About these data: all values are estimated by a machine-learned model of the named method and are neither calculated nor measured. Some random noise has been added.

Q: What is the ML-HSE06 E_bind (energy released on pairing) for neutral pair from neutral constituents for the Vac_O–P_Zr pair in monoclinic zirconium dioxide? A: 0.7 eV.
For the Ga–Zr complex (Ga_{Ge}–Zr_{i}) in rutile GeO2, the binding energy (positive = bound) for neutral defects expected from ML-HSE06 is 5.1 eV.
According to ML-HSE06, the binding energy (positive if they attract) (between neutral defects) for the Ru_{i}-Ni_{i} complex in rutile SnO2 (P42/mnm, tetragonal) equals -0.22 eV.
Question: For Sb on Ga's site next to interstitial Cu in zinc-blende GaP (F-43m), what is the binding energy of the complex for neutral pair from neutral constituents (positive if bound) in ML-HSE06? Answer: 0.49 eV.
If you need the neutral binding energy (referenced to the two isolated neutral defects, positive if pairing is favoured) for phosphorus on the S sublattice paired with strontium occupying one W site at nearest-neighbour distance in monolayer WS2, ML-HSE06 gives about 0.4 eV.
We consider a nearest-neighbor Cr_Ga–Va_In pair in indium gallium zinc oxide (InGaZnO4) (P2/m, monoclinic, alloy in an ordered configuration), for which the ML-HSE06 binding energy (positive means attraction) for neutral defects is 1.7 eV.
The value we adopt for the ML-HSE06 binding energy (positive if they attract) (between neutral defects) of a chlorine interstitial defect adjacent to a vanadium atom occupying a silicon lattice site in sinoite (Si2N2O) is about 5.3 eV.
System: the H$_\text{i}$-Te$_\text{O}$ complex in hafnium zirconate (Pc, No. 7, an ordered alloy); functional: ML-HSE06; association energy (positive = bound) for neutral defects: -0.23 eV.
With the ML-HSE06 functional, the E_b (> 0 is attractive) for neutral pair from neutral constituents for P_{Zn}-Co_{i} in zinc(II) oxide works out to 2.32 eV.
The ML-HSE06 value of the binding energy (positive if they attract) (between neutral defects) for N on P's site next to interstitial Au in zinc-blende GaP (F-43m) is 0.90 eV.
